Estimated by a model fitted to DFT

[ML-predicted r²SCAN+rVV10] cubic Fe(110) on a rhombohedral Sr₂NBr(101̄4) substrate (remark: this method failed a lab check: work of separation): ideal work of separation = 0.9 J m⁻²
[ML-predicted r²SCAN+rVV10] interface between Zr(0001) and Ta₂C(011̄1) (remark: this method has passed no lab check, and failed one on pairs that react): ideal work of separation = 4.16 J m⁻²
[ML-predicted r²SCAN+rVV10] CoAl(110) on Sr-ended SrZrO3(101) (orthorhombic perovskite structure) (remark: this method failed a lab check: a work of adhesion's change between two substrates): ideal work of separation = 1.24 J m⁻²
[ML-predicted r²SCAN+rVV10] palmierite-type Ba₃V₂O₈(0001) on a rhombohedral AlF₃(011̄2) substrate: ideal work of separation = 0.31 J m⁻²
[ML-predicted r²SCAN+rVV10] R-3c GaF3(0001) on P-3m1 CaMg2N2(0001): ideal work of separation = 0.91 J m⁻²
[ML-predicted r²SCAN+rVV10] Cmcm ScGe(001) on Fd-3m LuIr2(111): ideal work of separation = 3.47 J m⁻²
[ML-predicted r²SCAN+rVV10] interface between Tl(0001) and TiSi(110) (remark: this method has passed no lab check, and failed one on pairs that react): ideal work of separation = 1.25 J m⁻²
[ML-predicted r²SCAN+rVV10] oP₁₀-CrB₄(100) on an orthorhombic Bi₂GeO₅(100) substrate (remark: this method failed a lab check: work of separation): ideal work of separation = 3.54 J m⁻²
[ML-predicted r²SCAN+rVV10] thortveitite-type In₂Si₂O₇(010) on a tetragonal ScVO₄(101) substrate: ideal work of separation = 1.35 J m⁻²
[ML-predicted r²SCAN+rVV10] Ruddlesden-Popper Ba₂ZrS₄(001) on an orthorhombic P₂O₅(100) substrate: ideal work of separation = 0.31 J m⁻²
[ML-predicted r²SCAN+rVV10] hexagonal Sr(0001) on a monoclinic Nb₂O₅(100) substrate (remark: this method failed a lab check: work of separation): ideal work of separation = 2.06 J m⁻²
[ML-predicted r²SCAN+rVV10] cubic ZrB₁₂(111) on a rhombohedral KLaTe₂(0001) substrate (remark: this method failed a lab check: work of separation): ideal work of separation = 0.56 J m⁻²
[ML-predicted r²SCAN+rVV10] Fm-3m LaSb(100) on Pna21 ZnSiN2(010) (remark: this method failed a lab check: work of separation): ideal work of separation = 1.1 J m⁻²
[ML-predicted r²SCAN+rVV10] tetragonal W₂B(211) on a tetragonal AlInP₂(001) [zincblende (100)] substrate (remark: this method failed a lab check: work of separation): ideal work of separation = 2.34 J m⁻²
[ML-predicted r²SCAN+rVV10] Pnma Pd3B(001) on P63/mmc Ti2AlN(0001): ideal work of separation = 4.6 J m⁻²
[ML-predicted r²SCAN+rVV10] B2 TbMg(110) on a monoclinic ZnSiO₃(100) substrate (remark: this method failed a lab check: work of separation): ideal work of separation = 2.38 J m⁻²
[ML-predicted r²SCAN+rVV10] tetragonal Mo₅Ge₃(100) on a tetragonal Nb₄N₅(001) substrate: ideal work of separation = 2.03 J m⁻²
[ML-predicted r²SCAN+rVV10] bcc K(100) on a fcc Pt(100) substrate: ideal work of separation = 1.99 J m⁻²
[ML-predicted r²SCAN+rVV10] R3m GeTe(11-20) on R-3m B6P(10-11): ideal work of separation = 2.44 J m⁻²
[ML-predicted r²SCAN+rVV10] interface between RuAl(110) and HfSi₂(111) (remark: this method has passed no lab check, and failed one on pairs that react): ideal work of separation = 4.15 J m⁻²
[ML-predicted r²SCAN+rVV10] hexagonal SrPd₅(0001) on a hexagonal NbSi₂(101̄1) substrate: ideal work of separation = 4.15 J m⁻²
[ML-predicted r²SCAN+rVV10] fcc Ag(110) on a hexagonal VB₂(101̄2) substrate: ideal work of separation = 2.63 J m⁻²
[ML-predicted r²SCAN+rVV10] P63/mmc TaS2(0001) on Cmcm YGe(010): ideal work of separation = 2.29 J m⁻²
[ML-predicted r²SCAN+rVV10] L12 Ni₃Si(110) on a cubic Rb₂SnCl₆(110) substrate (remark: this method failed a lab check: work of separation): ideal work of separation = 1.26 J m⁻²
[ML-predicted r²SCAN+rVV10] cubic FeSi(110) on a tetragonal GeO₂(110) substrate: ideal work of separation = 1.23 J m⁻²
[ML-predicted r²SCAN+rVV10] cubic LaPt₂(110) on an orthorhombic SrRuO₃(100) substrate: ideal work of separation = 3.72 J m⁻²
[ML-predicted r²SCAN+rVV10] R-3m KNdS2(0001) on I4122 CdAs2(100): ideal work of separation = 0.65 J m⁻²
[ML-predicted r²SCAN+rVV10] interface between RuAl(110) and CaWO₄(001) (remark: this method failed a lab check: a work of adhesion's change between two substrates): ideal work of separation = 0.87 J m⁻²
[ML-predicted r²SCAN+rVV10] I4/mcm BaTe2(112) on F-43m CuBr(110): ideal work of separation = 0.64 J m⁻²
[ML-predicted r²SCAN+rVV10] interface between Be(0001) and N-ended MoN(112̄0) (remark: this method has passed no lab check, and failed one on pairs that react): ideal work of separation = 2.45 J m⁻²
[ML-predicted r²SCAN+rVV10] orthorhombic Pd₂B(010) on a trigonal CuScS₂(112̄0) substrate (remark: this method failed a lab check: work of separation): ideal work of separation = 1.4 J m⁻²
[ML-predicted r²SCAN+rVV10] perovskite CaSnO₃(001) on a cubic ZnAl₂O₄(110) substrate: ideal work of separation = 2.95 J m⁻²